Formula & Method & Remark & Result \\
\hline
LaZn(110) (Pm-3m) on a LaCuOSe(102) (P4/nmm) substrate & ML-r2SCAN+rVV10 & this method failed a lab check & work of separation W$_{sep}$ 1.4 J/m2 \\
amorphous Ge28Si18Ga10S44 & ML-r2SCAN+D3 & a learned potential made the glass & estimated band gap E$_g$ excluding band-tail states 1.6 eV \\